Cr₃Si/GaSb(100) | ML-r2SCAN with HSE06 band edges (remark: this method failed a lab check) | n-SBH: 0.43 eV
CuGa₂/β-Ga₂O₃(010) | ML-r2SCAN with HSE06 band edges (remark: this method failed a lab check) | n-SBH: 0.68 eV
Cr₃Ge/CdZnTe₂(001) | ML-r2SCAN with HSE06 band edges (remark: this method failed a lab check) | n-SBH: 0.80 eV
Mo₂B/GaAs(110) | ML-r2SCAN with HSE06 band edges (remark: this method failed a lab check) | n-SBH: 0.47 eV
NiSb/GaN(0001) | ML-r2SCAN with HSE06 band edges (remark: this method failed a lab check) | n-SBH: 0.79 eV
VSi₂/6H-SiC(0001) | ML-r2SCAN with HSE06 band edges (remark: this method failed a lab check) | n-SBH: 1.21 eV
HfGe₂/AlGaSb₂(001) | ML-r2SCAN with HSE06 band edges (remark: this method failed a lab check) | n-SBH: 0.47 eV
Ca₂N/InGaAs₂(001) | ML-r2SCAN with HSE06 band edges (remark: this method failed a lab check) | n-SBH: -0.34 eV
HfNi₂Si₂/N-terminated diamond(110) | ML-r2SCAN with HSE06 band edges (remark: this method failed a lab check) | n-SBH: 2.50 eV
TaNi₂/SiGe(110) | ML-r2SCAN with HSE06 band edges (remark: this method failed a lab check) | n-SBH: 0.65 eV
TaNi₂/Ga₂AsP(110) | ML-r2SCAN with HSE06 band edges (remark: this method failed a lab check) | n-SBH: 1.00 eV
Sc₃CoC₄/Si(111), with segregated S | ML-r2SCAN with HSE06 band edges (remark: this method failed a lab check) | n-SBH: 0.41 eV